According to ML-r2SCANh, Mg2BiNbN4 (space group Pmn21, #31) has an ε(0) of 13.2.
At the ML-r2SCAN and r2SCAN+rVV10 level, Sb2Te3 (space group C2/m, #12) shows an ε(0) of 84.
At the ML-r2SCAN meta-GGA level, glassy Sc12.6Ta11.1Si10.4La3O45.4N17.6 (remark: a learned potential made the glass) shows a formation energy of -2.64 eV per atom.
At the ML-r2SCAN+rVV10 with HSE06 band edges level, the interface between Tl(0001) and Sn-terminated orthorhombic perovskite-structured CaSnO3(010) shows an n-SBH of 1.14 eV.
According to ML-HSE06 hybrid DFT, the (001) surface plane of SrLuCuS3 (space group Cmcm, #63) (from the bulk band edges) has an E_vac − E_VBM of 5.34 eV.
According to ML-r2SCAN+rVV10, Pd(111) on BaWO4(001) (scheelite structure) (remark: this method failed a lab check) has a reversible work per unit area to separate the interface into two free surfaces of 0.74 J m-2.
At the ML-r2SCAN meta-GGA level, U2Mn12Pt7 (space group P-6, #174) shows an E_f of -0.56 eV per atom.
At the ML-HSE06 + spin-orbit coupling level, the CdSTe (Te fraction 0.25)/In0.8125Ga0.1875As0.75Sb0.25 interface, (001) orientation, at the in-plane lattice constant of In0.75Ga0.25Sb (remark: this method failed a lab check) shows a VBO (CdS0.75Te0.25 relative to In0.8125Ga0.1875As0.75Sb0.25) of -0.77 eV.
At the ML-r2SCAN+rVV10 with HSE06 band edges level, Fm-3m Rh(111) on P-3m1 SnS2(0001) (remark: this method failed a lab check) shows an n-SBH of 0.61 eV.
At the ML-r2SCAN+U and HSE06 level, SrCaMgMnVO8 (space group C2/c, #15) shows an ε∞ of 4.73.
At the ML-r2SCAN meta-GGA level, InPa2O6 (space group P-3m1, #164) shows a mean linear CTE at room temperature of 11.1 ×10⁻⁶ K⁻¹.
At the ML-r2SCAN meta-GGA level, a crystalline HfTiN2/amorphous ZrO2 gate stack (remark: a learned potential made the glass; this method failed a lab check) shows an eWF of 3.54 eV.
According to an ML model of a dielectric-dependent hybrid + spin-orbit coupling, the SrSnO3/NaTaO3 interface, (001) orientation, at the in-plane lattice constant of KTa0.75Sb0.25O3 (remark: this method failed a lab check) has a CBO (NaTaO3 relative to SrSnO3) of 0.07 eV.
According to ML-r2SCAN+rVV10, glassy ScWAsSe (atomic ratio Sc:W:As:Se = 29:14:14:43) (remark: a learned potential made the glass) has a mass density of 5.75 g/cc.
At the ML-r2SCAN meta-GGA level, Mn3Lu on amorphous HfO2 (remark: a learned potential made the glass; this method failed a lab check) shows an eWF of 3.45 eV.
According to ML-r2SCAN+rVV10, 1L WS2 contacted by Zr(10-10) has a work of adhesion W_adh for rigid separation of 2.11 J m-2.